Machine-learning estimates, not calculations

{"compound": "zinc-blende GaAs", "system": "Cl occupying one As site with the C-on-As substitution as its nearest neighbour", "method": "surrogate HSE06", "binding energy (positive if they attract) (C_As(-1) + Cl_As(+2) → C_As–Cl_As(+1)) [eV]": 0.6}
{"compound": "diamond (C)", "system": "F-on-C substitution in the first coordination shell of an interstitial Be atom", "method": "ML-estimated HSE06", "remark": "shallow levels aren't counted", "+2/+1 level relative to the VBM [eV]": 0.47}
{"compound": "β-Ga2O3", "system": "interstitial C next to interstitial Cu", "method": "ML-HSE06", "energy released by the reaction C_i(+1) + Cu_i(+1) → C_i–Cu_i(+2) [eV]": -0.06}
{"compound": "cubic Sc2O3", "space_group": "Ia-3", "system": "Na_i interstitial beside Si at a Sc site", "method": "ML-predicted HSE06", "binding energy associated with Si_Sc(-1) + Na_i(+1) → Si_Sc–Na_i(0) [eV]": 0.88}
{"compound": "3C-SiC", "system": "+1 state of Mo on the C site paired with a C vacancy", "method": "ML-r2SCAN", "energy barrier for diffusion (excluding formation) [eV]": 5.71}
{"compound": "rhombohedral LaAlO3", "system": "nearest-neighbor pair of Ge substituting for Al and Cl replacing an O atom", "method": "ML-predicted HSE06", "remark": "shallow levels aren't counted", "transition level above valence band (+2/+1) [eV]": 4.7}
{"compound": "Hf0.5Zr0.5O2 in hafnia's polar orthorhombic form, with Hf and Zr in alternate (001) planes", "system": "nearest-neighbour pair of the Li_i defect and a single Ga atom replacing O", "method": "estimated HSE06", "remark": "shallow levels aren't counted", "thermodynamic +1/0 level above the valence band [eV]": 2.93}
{"compound": "beta-Si3N4", "system": "nearest-neighbour configuration of Ca on the Si sublattice and an interstitial K atom", "method": "ML-estimated HSE06", "binding energy associated with Ca_Si(-1) + K_i(+1) → Ca_Si–K_i(0) [eV]": 1.25}
{"compound": "h-BN", "space_group": "P63/mmc", "system": "Fe on B's site next to interstitial vanadium (V, which isn't a vacancy)", "method": "ML-estimated HSE06", "E_bind for (Fe_B-vanadium_i)⁻¹ formed from Fe_B⁻¹ + vanadium_i⁰ (energy cost of separating the pair) [eV]": 1.89}
{"compound": "quartz-type GeO2", "system": "complex of Al replacing a Ge atom and a Zn_Ge substitution", "method": "estimated HSE06", "binding energy when E_F lies at mid-gap [eV]": -0.35}
{"compound": "germanium", "system": "S on Ge's site next to Te on Ge's site", "method": "estimated HSE06", "binding energy (positive if they attract) (S_Ge(0) + Te_Ge(+2) → S_Ge–Te_Ge(+2)) [eV]": 1.47}
{"compound": "monoclinic HfO2", "space_group": "P21/c", "system": "Si-on-O substitution in the first coordination shell of W substituting for Hf", "method": "ML-estimated HSE06", "remark": "shallow levels aren't counted", "+2/0 thermodynamic level (from VBM) [eV]": 2.69}
{"compound": "zincite (ZnO)", "system": "carbon in place of one oxygen atom next to a chromium interstitial", "method": "ML-predicted HSE06", "remark": "shallow levels aren't counted", "ε(+1/0) referenced to the valence band edge [eV]": 2.03}
{"compound": "zinc-blende ZnS", "space_group": "F-43m", "system": "Ag_Zn-O_i complex", "method": "surrogate HSE06", "remark": "shallow levels aren't counted", "thermodynamic charge transition level (0/-1) from the valence band [eV]": 0.87}
{"compound": "crystalline InGaZnO4, with Ga and Zn ordered in rows", "system": "Ge_In-Y_Ga complex", "method": "estimated HSE06", "binding energy for E_F pinned at the conduction band's bottom [eV]": 0.18}
{"compound": "alpha-quartz SiO2", "space_group": "P3221", "system": "Nb on Si's site next to Zr on Si's site", "method": "estimated HSE06", "neutral-state association energy [eV]": 0.25}